Learned estimates of DFT results for materials that may not exist:

- Ba2Li2Se2O [C2/m]: ML-r²SCAN+rVV10 hole effective mass mp* 1.26 mₑ
- Bi2CuVO7 [P-1]: ML-r²SCAN hole effective mass mp* 2.42 mₑ
- C16H15BrN2O2 [P4_2/nnm]: ML-r²SCAN+rVV10 hole effective mass mp* 7.2 mₑ
- BaPt(AsO4)2 [C2/m]: ML-r²SCAN, averaged at 300 K, over all directions direction-averaged hole mass 3.12 mₑ
- C15H17N3O4 [P-1]: ML-r²SCAN+rVV10 hole effective mass mp* 10.3 mₑ
- KLiBaZnF6 [F-43m]: ML-r²SCAN hole effective mass mp* 3.10 mₑ
- PdAc4Se8 [P6_3/mmc]: ML-r²SCAN hole effective mass mp* 0.91 mₑ
- thortveitite-type Lu2Si2O7: ML-r²SCAN hole effective mass mp* 3.3 mₑ
- Ca4AsNTe [Cmcm]: ML-r²SCAN hole effective mass mp* 0.52 mₑ
- BaB2Se4 [Cc]: ML-r²SCAN hole effective mass mp* 1.64 mₑ
- Ac6Se3S2O4 [P-62m]: ML-r²SCAN+rVV10 hole effective mass mp* 1.35 mₑ
- Mg2InNbN4 [Pmn21]: ML-r²SCAN hole effective mass mp* 2.01 mₑ
- CsAcO2 [R-3m]: ML-r²SCAN hole effective mass mp* 1.83 mₑ
- V(SO4)2 [P1]: ML-r²SCAN+U hole effective mass mp* 11.9 mₑ
- GaVO4 [Cmcm]: ML-r²SCAN hole effective mass mp* 1.83 mₑ
- YAlTeO6 [P-31c]: ML-r²SCAN+rVV10, averaged at 300 K direction-averaged hole mass 5.3 mₑ
- Al3IrTe6 [P-31c]: ML-r²SCAN+rVV10 hole effective mass mp* 1.08 mₑ
- LaPuBr5 [P21/m]: ML-r²SCAN+rVV10 hole effective mass mp* 9.1 mₑ
- C4H6AgN3 [Pna2_1]: ML-r²SCAN+rVV10 hole effective mass mp* 3.11 mₑ
- Mg2NbVO6 [R3]: ML-r²SCAN+U hole effective mass mp* 11.3 mₑ
- Cs3BiU2S9 [P-3m1]: ML-r²SCAN+rVV10 hole effective mass mp* 0.90 mₑ
- GaSi6Bi11W3O39 [P4]: ML-r²SCAN, averaged at 300 K, over all directions direction-averaged hole mass 3.9 mₑ
- Ba2ZnAsN [P2_1/m]: ML-r²SCAN+rVV10 hole effective mass mp* 0.34 mₑ
- C8H6BCl2N [P-1]: ML-r²SCAN+rVV10, without spin-orbit coupling, averaged at 300 K, over all directions direction-averaged hole mass 6.0 mₑ
- CaCuCrS3 [P2_1/m]: ML-r²SCAN+rVV10 hole effective mass mp* 1.20 mₑ
- NaLi2GdSc2O6 [Pnma]: ML-r²SCAN hole effective mass mp* 2.47 mₑ
- K3RbAlNiH9 [Amm2]: ML-r²SCAN hole effective mass mp* 4.1 mₑ
- LaAcBe2O5 [Cc]: ML-r²SCAN hole effective mass mp* 2.14 mₑ
- Mg2CrNb2O8 [C2/c]: ML-r²SCAN+U hole effective mass mp* 14.3 mₑ
- Li3Y3TiS8 [R-3m]: ML-r²SCAN hole effective mass mp* 0.83 mₑ
- Be2InSi2N5 [Pc]: ML-r²SCAN hole effective mass mp* 1.45 mₑ
- CI4 [P2_1/c]: ML-r²SCAN+rVV10 hole effective mass mp* 2.06 mₑ